Surrogate-model predictions

- ZrO2 (P42/nmc), N migration by the interstitial mechanism, tetragonal, charge +1: surrogate HSE06 kinetic barrier to long-range diffusion 1.95 eV
- SiC (P63mc), Zr interstitial, q = +2, 4H: ML-r2SCAN migration energy 2.33 eV